Machine-learning estimates, not calculations

film of AlSb (100) on OsSb₂ (110) by ML-r2SCAN+rVV10 → ideal work of separation (W_sep) 1.17 J/m^2
film of Hf₂Si (211) on MgTa₂O₆ (100) by ML-r2SCAN+rVV10 (remark: this method failed a lab check: work of separation) → ideal work of separation (W_sep) 1.93 J/m^2
film of CoAl (100) on V₂AlC (0001) by ML-r2SCAN+rVV10 → ideal work of separation (W_sep) 5.85 J/m^2
CoAl (110) on La₂SiO₅ (1̄01) (X1 oxyorthosilicate structure) by ML-r2SCAN+rVV10 (remark: this method failed a lab check: a work of adhesion's change between two substrates) → separation work 1.26 J/m^2